## SrPdAgNi (space group #160)
ML-r2SCAN results
D(E_F): 0.487 per eV per atom

## Sn6Ge4Bi20Mo15 (space group #12)
ML-r2SCAN results
D(E_F): 0.355 per eV per atom